Rough figures, taken from calculations and perturbed at random

A complex of S on the P site and Te at a P site in zinc-blende GaP was studied in approximate HSE06, where its binding energy (positive if they attract) (S_P(+1) + Te_P(+1) → S_P–Te_P(+2)) equals -0.69 eV.